# A fitted model's guesses for known or invented materials

formula	symmetry	system	theory	remark	result
Gd2TiO4(CO3)	P3221, no. 154	-	ML-DFT (r2SCAN)	-	valence-band hole effective mass 3.7 mₑ
Sr2MnOS3	P21, no. 4	(0 0 1) facet	ML-DFT (r2SCAN)	-	VBM depth below vacuum 4.74 eV
In0.1875Al0.3125Ga0.5As/Al0.75Ga0.25As0.25Sb0.75 on GaSb(001)	-	-	ML-HSE06 with spin–orbit coupling	this method failed a lab check	valence band offset E_v(first layer) − E_v(second layer) -0.07 eV
MnCoSc3	Cmcm, no. 63	(1 0 1) facet	ML-DFT (r2SCAN)	-	workfunction 3.31 eV
melt-quenched amorphous In52Ga21Si27 (at.%)	-	-	ML-r²SCAN+rVV10	a learned potential made the glass	energy of formation 0.14 eV/atom
Cu6Al5	Cm, no. 8	(0 0 1) facet	ML-DFT (r2SCAN)	-	surface formation energy 1.23 J/m²
antimony	R-3m, no. 166	dilute Mg impurity	ML-r²SCAN+rVV10	-	solution energy referenced to the solute's elemental chemical potential 0.00 eV
Fm-3m GeTe(110) on Pm-3m SrTiO3(110)	-	-	ML-r²SCAN+rVV10 with HSE06 band edges	-	valence band offset E_v(film) − E_v(substrate) 3.19 eV
glassy Si8Sb44Se48 (at.%)	-	-	ML-r²SCAN+D3	a learned potential made the glass	ΔE_f -0.15 eV/atom
niobium(110) contact to ML gallium selenide	-	-	ML-r²SCAN+rVV10 with HSE06 band edges	this method failed a lab check	n-SBH 1.47 eV
Ag3CrS4	Pmn21	-	ML-DFT (r2SCAN)	-	G-modulus 9.3 GPa
gallium nitride channel with a NbO1.52N0.65 dielectric	-	-	ML-r²SCAN with hybrid band edges	a learned potential made the glass; this method failed a lab check	conduction band offset E_c(insulator) − E_c(semiconductor) 0.18 eV
Ba3Ti4Ir3N	P3, no. 143	-	ML-DFT (r2SCAN)	-	electron-phonon resistivity at 300 K 101 μΩ-cm
pyrite-type ruthenium ditelluride (100) deposited on L12 trinickel silicide (100), fit 2	-	-	ML-r²SCAN+rVV10	this method failed a lab check	separation work 2.83 J/m²
crystalline Ti3ZrN4/silica	-	-	ML-DFT (r2SCAN)	a learned potential made the glass; this method failed a lab check	gate electrode EWF 3.35 eV
glassy Si0.82Mg0.18O1.149N0.447	-	-	ML-DFT (r2SCAN)	a learned potential made the glass	ΔE_f -2.31 eV/atom
sodium antimony disulfide	R-3m, no. 166	-	ML-DFT (r2SCAN)	-	high-frequency relative permittivity 8.8
a-SiO2/a-HfO2 (oxide layer: 75% P + 25% Ag)	-	-	ML-DFT (r2SCAN)	a learned potential made the glass; this method failed a lab check; the HfO2 is largely crystalline	threshold voltage shift ΔV_th -0.787 V
ScZr4S4	P-31m, no. 162	(0001) facet	ML-DFT (r2SCAN)	-	surface formation energy 1.28 J/m²
K3NbO3S	P21/m, no. 11	-	ML-r²SCAN, quasi-harmonic to first order	-	α_V/3 at room temperature (r2SCAN) 24.0 ×10⁻⁶ K⁻¹
RuGe	P213, no. 198	Ru diffusion via vacancies, path: the easiest	ML-r²SCAN on a learned potential's paths	-	migration barrier E_m 2.86 eV
zinc tin phosphide	I-42d, no. 122	Zn diffusion via vacancies, ion charge: 2, path: the easiest	ML-r²SCAN on a learned potential's paths	-	migration barrier E_m 1.82 eV
Ga6BiSb2Si3	C2/m, no. 12	-	ML-DFT (r2SCAN)	-	G-modulus 32.4 GPa
amorphous In45Al27Si15Sn13 oxide	-	-	ML-DFT (r2SCAN)	a learned potential made the glass	ε_s 11.8
Mg6Ti8N7	R-3m, no. 166	(01-12) facet	ML-r²SCAN+rVV10	-	workfunction 3.44 eV
K0.5Ag0.5SbO3/YIn0.75Lu0.25O3 heterojunction, coherently strained to (001)-oriented SrTiO3	-	-	an ML model of a dielectric-dependent hybrid with spin–orbit coupling	this method failed a lab check	conduction band offset E_c(second layer) − E_c(first layer) 3.85 eV
HfRu on BAs(110)	-	-	ML-DFT (r2SCAN)	-	areal energy density of the interface 1.15 J/m²
I41/amd TiO2(101) on Fd-3m C(110)	-	-	ML-r²SCAN+rVV10 with HSE06 band edges	-	valence band offset E_v(film) − E_v(substrate) -1.61 eV
glassy Ta15As36Te49 (at.%)	-	-	ML-r²SCAN+rVV10	a learned potential made the glass	energy of formation -0.09 eV/atom
Ac2MoO6	I41/acd	-	ML-DFT (r2SCAN)	-	valence-band hole effective mass 2.47 mₑ
Pd2Si	I4/mcm	(111) surface	ML-DFT (r2SCAN)	-	workfunction 4.71 eV
ZrRuSi/gallium nitride (0001) metal-semiconductor junction	-	-	ML-DFT (r2SCAN)	-	areal energy density of the interface 0.42 J/m²